YSi deposited on In2AsP (001) / ML-DFT (r2SCAN) / interfacial energy γ: -0.56 J m-2
YMg11Al [C2/m] / ML-DFT (r2SCAN) / compression modulus: 43.8 GPa
Re2VTa(331) surface [Fm-3m] / ML-DFT (r2SCAN) / workfunction: 4.44 eV
a-In-Sb-Ga (32 at.% Sb and 17 at.% Ga, balance In) / ML-r²SCAN+rVV10 (remark: a learned potential made the glass) / energy of formation from the elements: 0.03 eV atom⁻¹
Sn2BaP2 [P63/mmc], sulfur atom occupying a phosphorus lattice site, in the growth that favours it most / ML-r²SCAN with HSE06 band edges (remark: further charges may be stable) / defect formation energy at mid-gap: 1.37 eV
P6322 Ni3N (10-11) deposited on P-3m1 ThCu2P2 (0001) / ML-r²SCAN+rVV10 (remark: this method failed a lab check) / ideal work of separation (W_sep): 2.80 J m-2
Au3Pd3Ga11Ca2 [C2/m] / ML-DFT (r2SCAN) / G: 34.7 GPa
MgScVCr3O14 [P21] / ML-r²SCAN+U, with HSE06's ε∞ / εs: 8.1
CdHgTe2 [P3m1], lanthanum atom occupying a mercury lattice site / ML-r²SCAN+rVV10 with HSE06 band edges (remark: further charges may be stable) / (+/0) defect level above the top of the valence band: 0.60 eV
non-crystalline (Bi0.6Lu0.4)2O3 / ML-r²SCAN+rVV10 (remark: a learned potential made the glass) / Young's modulus (Y): 58 GPa
Tc2In [I4/mmm] / ML-DFT (r2SCAN) / E_form: 0.04 eV atom⁻¹
ZrB2 on 6H-SiC(000-1) / ML-r²SCAN with HSE06 band edges (remark: this method failed a lab check) / n-type SBH: 0.23 eV